formula & symmetry & functional & result \\
\hline
CH$_6$F$_6$N$_3$P & #166 & ML-r2SCAN+rVV10 & hole mass 7.5 m₀ \\
Fe2Ti2O7 & C2/m & ML-r2SCAN+U & hole mass 2.88 m₀ \\
LiCu2ICl2 & P21/m & ML-r2SCAN+rVV10 & hole mass 3.3 m₀ \\
Cu$_5$O$_2$(SeO$_3$)$_2$Br$_2$ & #14 & ML-DFT (r2SCAN) & hole mass 7.5 m₀ \\
Mg9AlCu7S14 & R-3 & ML-r2SCAN+rVV10 & hole mass 1.70 m₀ \\
GaSiCN & #31 & an ML model of a calculation of effective masses (r2SCAN on HSE06's structure, without spin-orbit coupling) & ⟨m$_h$*⟩ 0.78 m₀ \\
BaBeCd$_3$SiTe$_7$ & #1 & ML-r2SCAN+rVV10 & hole mass 0.64 m₀ \\
SrY$_2$O$_4$ & #63 & ML-DFT (r2SCAN) & hole mass 3.13 m₀ \\
Rb$_2$InHfV$_3$O$_{12}$ & #198 & ML-r2SCAN+U & hole mass 12.6 m₀ \\
YbMg$_{10}$P$_6$H$_4$ & #2 & ML-DFT (r2SCAN) & hole mass 15.0 m₀ \\
Bi$_2$CuSbS$_5$ & #36 & ML-DFT (r2SCAN) & hole mass 1.13 m₀ \\
Ag$_2$P$_7$ & #12 & ML-DFT (r2SCAN) & hole mass 0.55 m₀ \\